Estimated by a model fitted to DFT

Within surrogate r2SCAN+rVV10, Pm3̄m FeCo (110) on top of Pm3̄m RbGeI₃ (110) (remark: this method failed a lab check: work of separation) is found to have a work of separation of 1.5 J/m².
I4₁/amd Sn (101) on top of P4₂/nmc HgI₂ (001) was studied in surrogate r2SCAN+rVV10 (remark: this method failed a lab check: work of separation), where its work of separation equals 0.3 J/m².
Within surrogate r2SCAN+rVV10, P3̄1c Ti₃O (0001) on top of C2/m Ta₂Te₃ (201̄) is found to have a work of separation of 2 J/m².
Pmmn Cu₃Al (100) on top of P6₃/mmc Mg (101̄0) was studied in surrogate r2SCAN+rVV10, where its work of separation equals 2 J/m².